Machine-learning estimates for materials that may not exist (not first-principles results):

ML-r2SCAN+rVV10 run on Co(0001) coating on K-terminated cubic perovskite-type KMgF₃(001) (remark: this method failed a lab check) finished: work of separation = 0.32 J/m²
ML-r2SCAN+rVV10 run on V(110) coating on fluorite-type SrF₂(110) (remark: this method failed a lab check) finished: work of separation = 0.74 J/m²
ML-r2SCAN+rVV10 run on CuZn(110) coating on δ-MoN-type MoN(101̄0) (remark: this method failed a lab check) finished: work of separation = 1.94 J/m²
ML-r2SCAN+rVV10 run on Pd(001) coating on V-terminated aluminium diboride-type VB₂(0001) (remark: this method failed a lab check) finished: work of separation = 5.50 J/m²